crystal & symmetry & method & rigidity modulus [GPa] \\
\hline
MnV3NiRu3 & Pm & ML-r²SCAN & 98 \\
KRb11La6Y2Te2S16 & Cmc21 & ML-r²SCAN & 18 \\
NiPd3As2 & Ibam & ML-r²SCAN & 30 \\
Ti8Te3SeS12 & C2/m & ML-r2SCAN+rVV10 & 22 \\
Y7Al7Te9Mo & F-43m & ML-r2SCAN+rVV10 & 33 \\
LiVS2 & P63/mmc & ML-r2SCAN+rVV10 & 56 \\
Mg70Al3Zn2In3Sn2 & P4/nmm & ML-r²SCAN & 25 \\
TaPO4 & I41cd & ML-r2SCAN+U & 57 \\
UOs2 & P63/mmc & ML-r²SCAN & 39 \\
Zr5Nb3Ni2Te16 & I4mm & ML-r2SCAN+rVV10 & 24 \\
Al2O2(TeO3) & P21/c & ML-r²SCAN & 68 \\
Sc3Mn7Cr4Fe7Cu3 & R-3m & ML-r²SCAN & 66 \\